Neural-network predictions for materials that may not exist (not simulated directly):

We ran ML-r²SCAN+rVV10 with HSE06 band edges on Pnma ThS2(100) on I-43d Bi4Si3O12(100) and found that its hole barrier from ThS2 into Bi4Si3O12 is 1.64 eV.
When the monoclinic CdTe5 (001) surface (space group P2/m) is calculated with ML-r²SCAN+rVV10, the γ_surf is 0.27 J/m^2.